* Ca7O6S (R-3): ML-r²SCAN effective mass of a hole (m*h) 1.86 m0
* Sr3Sc3Ag3Te2S12 (P-1): ML-r2SCAN+rVV10 effective mass of a hole (m*h) 1.01 m0
* Tl3BeF5 (I4/mcm): ML-r²SCAN effective mass of a hole (m*h) 1.54 m0
* FrPaAs2 (R-3m): ML-r2SCAN+rVV10 effective mass of a hole (m*h) 1.38 m0
* Ca2H11C15O3F3 (P-1): ML-r2SCAN+rVV10 effective mass of a hole (m*h) 7.0 m0
* BaCHF2 (P-3): ML-r2SCAN+rVV10, averaged at 300 K average effective mass of holes 5.4 m0
* Sc2GeTe4 (Imma): ML-r2SCAN+rVV10 effective mass of a hole (m*h) 0.37 m0
* C19H30I2N5Fe (P1): ML-r2SCAN+rVV10 effective mass of a hole (m*h) 16.9 m0
* Ag2AlBTe4 (I-4): ML-r²SCAN effective mass of a hole (m*h) 0.51 m0
* Cu2TeCl6 (R-3): ML-r2SCAN+rVV10 effective mass of a hole (m*h) 8.2 m0
* V(O2)F3 (Cmcm): ML-r2SCAN+U effective mass of a hole (m*h) 6.5 m0
* EuF2 (P63/mmc): ML-r²SCAN effective mass of a hole (m*h) 20.0 m0
* RbKCeF6 (P-31c): ML-r²SCAN effective mass of a hole (m*h) 30.2 m0
* NiSc6Br10 (P-1): ML-r2SCAN+rVV10 effective mass of a hole (m*h) 2.63 m0
* Li2Mn3Ga3B2O13 (P-1): ML-r2SCAN+U effective mass of a hole (m*h) 7.3 m0
* Zn6CdMo4O15 (I212121): ML-r²SCAN effective mass of a hole (m*h) 7.1 m0
* C10H8AgCuN5O8 (P-1): ML-r2SCAN+rVV10 effective mass of a hole (m*h) 17.2 m0
* RbNaSc2Cl8 (P2/m): ML-r2SCAN+rVV10 effective mass of a hole (m*h) 4.9 m0
* Li4UPaCuO10 (P2/c): ML-r²SCAN effective mass of a hole (m*h) 3.7 m0
* ZrTe2S6 (C2/m): ML-r²SCAN effective mass of a hole (m*h) 0.57 m0
* Ti7Fe8GeF48 (Immm): ML-r2SCAN+U effective mass of a hole (m*h) 35 m0
* MnZr2TaO8 (C2/m): ML-r2SCAN+U effective mass of a hole (m*h) 3.01 m0
* KRbAuAs (P21/m): ML-r2SCAN+rVV10 effective mass of a hole (m*h) 2.51 m0
* Pu3MgZrZn2Se11 (R-3m): ML-r2SCAN+rVV10 effective mass of a hole (m*h) 1.35 m0
* Zn3In6Se5S6 (Cm): ML-r2SCAN+rVV10 effective mass of a hole (m*h) 0.83 m0
* Ba3MoN4 (Pbca): ML-r²SCAN effective mass of a hole (m*h) 7.1 m0
* BaDyCuCoO5 (P4/nmm): ML-r2SCAN+U effective mass of a hole (m*h) 0.55 m0
* Mg2TiS4 (P21/m): ML-r2SCAN+rVV10 effective mass of a hole (m*h) 1.20 m0
* RbPtPS4 (I4/mcm): ML-r2SCAN+rVV10 effective mass of a hole (m*h) 2.13 m0
* Fr2Al3SnGe3As5 (P1): ML-r2SCAN+rVV10 effective mass of a hole (m*h) 0.59 m0
* Fr2VCl6 (I4/mmm): ML-r2SCAN+U+rVV10 effective mass of a hole (m*h) 6.1 m0
* C13H13F3O3S (Cc): ML-r2SCAN+rVV10 effective mass of a hole (m*h) 14.3 m0